Estimates for ideal, clean interfaces

* Mo₂N (101) on top of Fe (110): estimated r2SCAN+rVV10 ideal work of separation (W_sep) 4.67 J m-2
* YB₁₂ (111) on top of Cu₃Ge (100): estimated r2SCAN+rVV10 ideal work of separation (W_sep) 3.15 J m-2
* C2/m CuAl(001) on Pm-3m Cu3Au(100): estimated r2SCAN+rVV10 ideal work of separation (W_sep) 3.1 J m-2
* GaAs (110) on top of Cu₂ZnGeSe₄ (103): estimated r2SCAN+rVV10 ideal work of separation (W_sep) 0.67 J m-2
* Fm-3m LaMg3(111) on Fd-3m LaMg2(100): estimated r2SCAN+rVV10 ideal work of separation (W_sep) 1.82 J m-2
* interface between Ga (010) and B-ended AlB₂ (0001) (aluminium diboride structure): estimated r2SCAN+rVV10 (remark: this method has passed no lab check, and failed one on pairs that react) separation work 2.05 J m-2
* FePd (001) on top of NbB (111): estimated r2SCAN+rVV10 ideal work of separation (W_sep) 4.72 J m-2
* LuRh₂ (100) on top of GaP (100): estimated r2SCAN+rVV10 (remark: this method failed a lab check: work of separation) ideal work of separation (W_sep) 3.98 J m-2
* Cu₂SnTe₃ (010) on top of LaPb₃ (110): estimated r2SCAN+rVV10 ideal work of separation (W_sep) 1.08 J m-2
* P-31m BaSb2O6(10-12) on C2/c BiO2(100): estimated r2SCAN+rVV10 ideal work of separation (W_sep) 1.15 J m-2
* K(110) on ZnGa2O4(001) (spinel structure): estimated r2SCAN+rVV10 (remark: this method failed a lab check: a work of adhesion's change between two substrates) separation work 1.09 J m-2
* Mn₅Ge₃ (101̄0) on top of Lu₂O₃ (110): estimated r2SCAN+rVV10 (remark: this method failed a lab check: work of separation) ideal work of separation (W_sep) 1.32 J m-2